{"compound": "HgCdTe (Hg fraction 0.625)/Al0.5Ga0.5As0.4375Sb0.5625, strained to InP (001)", "method": "ML-HSE06+SOC", "remark": "this method failed a lab check", "VBM of Hg0.625Cd0.375Te relative to Al0.5Ga0.5As0.4375Sb0.5625 [eV]": 0.4}
{"compound": "GaAsSb (Sb fraction 0.3125)/InGaAs (In fraction 0.0625), strained to GaAs (001)", "method": "ML-HSE06+SOC", "remark": "this method failed a lab check", "VBM of GaAs0.6875Sb0.3125 relative to In0.0625Ga0.9375As [eV]": 0.4}
{"compound": "Al0.625Ga0.375As/Al0.6875Ga0.3125As on GaAs(110)", "method": "ML-HSE06+SOC", "remark": "this method failed a lab check", "VBM of Al0.625Ga0.375As relative to Al0.6875Ga0.3125As [eV]": 0.0}
{"compound": "In0.4375Ga0.5625As0.9375Sb0.0625/AlAsSb (Sb fraction 0.625), strained to Al0.9375Ga0.0625As (001)", "method": "ML-HSE06+SOC", "remark": "this method failed a lab check", "VBM of In0.4375Ga0.5625As0.9375Sb0.0625 relative to AlAs0.375Sb0.625 [eV]": -0.1}
{"compound": "InAs0.8125P0.1875/In0.75Ga0.25As on InP(001)", "method": "ML-HSE06+SOC", "remark": "this method failed a lab check", "VBM of InAs0.8125P0.1875 relative to In0.75Ga0.25As [eV]": 0.0}
{"compound": "AlAsSb (Sb fraction 0.3125)/Al0.5625Ga0.4375As0.375Sb0.625, strained to InP (001)", "method": "ML-HSE06+SOC", "remark": "this method failed a lab check", "VBM of AlAs0.6875Sb0.3125 relative to Al0.5625Ga0.4375As0.375Sb0.625 [eV]": -0.4}
{"compound": "InGaN (In fraction 0.1875)/AlGaN (Al fraction 0.8125), strained to ZnO (0001)", "method": "ML-HSE06+SOC", "remark": "this method failed a lab check", "VBM of In0.1875Ga0.8125N relative to Al0.8125Ga0.1875N [eV]": 0.5}
{"compound": "Al0.25Ga0.75N/In0.1875Al0.5625Ga0.25N on AlN(10−10)", "method": "ML-HSE06+SOC", "remark": "this method failed a lab check", "VBM of Al0.25Ga0.75N relative to In0.1875Al0.5625Ga0.25N [eV]": -0.1}